Approximate values from a learned model for known or invented materials (not calculations).

Calculations on the PdSi–BeTe(110) interface with ML-DFT (r2SCAN) yield an interfacial energy σ of 0.98 J/m2.

With ML-DFT (r2SCAN), we obtain for Ti2AlN on GaN(10-10) an interfacial energy σ of -1.51 J/m2.

Calculations on the PtGe–ZnO(10-10) interface with ML-DFT (r2SCAN) yield an interfacial energy σ of 1.15 J/m2.

With ML-DFT (r2SCAN), we obtain for the Re–Si(111) interface an interfacial energy σ of 0.86 J/m2.

With ML-DFT (r2SCAN), we obtain for the Ti3Cu4–Ga2AsP(110) interface an interfacial energy σ of -0.24 J/m2.

With ML-DFT (r2SCAN), we obtain for the YSe–GaN(0001) interface an interfacial energy σ of 0.63 J/m2.

Calculations on ZrOs on Si(111) with ML-DFT (r2SCAN) yield an interfacial energy σ of 0.60 J/m2.

With ML-DFT (r2SCAN), we obtain for La4Rh3 on 4H-SiC(000-1) an interfacial energy σ of 1.30 J/m2.

Calculations on the ReB2–Si(110) interface with ML-DFT (r2SCAN) yield an interfacial energy σ of 2.21 J/m2.

With ML-DFT (r2SCAN), we obtain for the VP4–ZnO(10-10) interface an interfacial energy σ of 1.20 J/m2.

With ML-DFT (r2SCAN), we obtain for TaAl3 on BAs(110) an interfacial energy σ of 1.50 J/m2.

Calculations on the Fe3Pt–AlGaSb2(110) interface with ML-DFT (r2SCAN) yield an interfacial energy σ of 1.32 J/m2.

With ML-DFT (r2SCAN), we obtain for the LaS–β-Ga2O3(-201) interface an interfacial energy σ of -2.45 J/m2.

Calculations on MgGa2 on AlGaN2(10-10) with ML-DFT (r2SCAN) yield an interfacial energy σ of 1.09 J/m2.

Calculations on the ScRu–GaP(001) interface with ML-DFT (r2SCAN) yield an interfacial energy σ of -0.58 J/m2.

With ML-DFT (r2SCAN), we obtain for the PtGa2–ZnO(0001) interface an interfacial energy σ of 0.99 J/m2.

With ML-DFT (r2SCAN), we obtain for the NiGa–In2AsP(110) interface an interfacial energy σ of 0.88 J/m2.

With ML-DFT (r2SCAN), we obtain for the HfB2–InGaP2(110) interface an interfacial energy σ of 1.61 J/m2.

With ML-DFT (r2SCAN), we obtain for the TiIr–InP(110) interface an interfacial energy σ of 0.50 J/m2.

With ML-DFT (r2SCAN), we obtain for the ScRh–CdTe(001) interface an interfacial energy σ of 0.41 J/m2.

Calculations on the YZn12–InGaAs2(001) interface with ML-DFT (r2SCAN) yield an interfacial energy σ of 0.52 J/m2.

With ML-DFT (r2SCAN), we obtain for FeGe on AlGaSb2(001) an interfacial energy σ of 1.40 J/m2.

Calculations on the LaOs2–CdTe(110) interface with ML-DFT (r2SCAN) yield an interfacial energy σ of -0.82 J/m2.

With ML-DFT (r2SCAN), we obtain for Sb on c-BN(110) an interfacial energy σ of 3.42 J/m2.